ML-r²SCAN predicts that Ga₂La in Imma has a phonon-limited resistivity at 300 K of 57 μΩ cm.
ML-r2SCAN, quasi-harmonic to first order gives FeReTb in Cmcm a mean linear thermal expansion at 300 K by r2SCAN of 7.9 10⁻⁶/K.
ML-r2SCAN+rVV10 with HSE06 band edges gives a F_S center in SrS₃ (strontium trisulfide) in Aea2 (remark: further charges may be stable) a transition level above valence band (0/-1) of 0.20 eV.
ML-r2SCAN+rVV10 predicts that a-Hf₀.₉₄La₀.₀₆O₀.₈₅N₀.₇₅ (remark: a learned potential made the glass) has a formation energy of -2.76 eV/atom.
ML-r2SCAN and r2SCAN+rVV10 gives HgCdS2 in R3m a static dielectric constant of 14.1.
ML-r2SCAN+rVV10 gives a-In₂O₃–GeO₂–WO₃ (65.3 mol% In₂O₃, 19.8 mol% GeO₂, 14.9 mol% WO₃) (remark: a learned potential made the glass) a Young's modulus of 97 GPa.
ML-HSE predicts that Cs₃LuNb₂O₈ in P3̄m1 has a predicted band gap of 5.92 eV.
ML-r²SCAN predicts that Ir₆MnSc₅ in Immm has a bulk modulus of 184 GPa.